Surrogate-model predictions

When an Au(110)/As2S3(010) stack is calculated with ML-r2SCAN+rVV10 with HSE06 band edges (remark: this method failed a lab check), the n-type barrier height is 1.0 eV.
We ran ML-r²SCAN on Ta on AlSb(110) and found that its specific interfacial energy is 0.9 J/m2.
We ran ML-PBEsol on MgNb2O4 in No. 6 (remark: without LO-TO splitting) and found that its top zone-centre optical mode is 692 1/cm.
When In2AlI5 in C2/m is calculated with ML-HSEsol, the estimated E_gap is 2.8 eV.